# Surrogate-model predictions for known or invented materials

ML-r2SCAN with HSE06 band edges run on YRh2/InGaAs2 (001) interface (remark: this method failed a lab check) finished: Schottky barrier to the conduction band = -0.3 eV
ML-r2SCAN with HSE06 band edges run on VIr/AlGaN2 (000-1) interface (remark: this method failed a lab check) finished: Schottky barrier to the conduction band = 1.5 eV